Machine-learning estimates (not calculations):

Sc4Ge7Cl (Cmcm), (100) surface | ML-RPBE | adsorption energy of H by RPBE -0.12 eV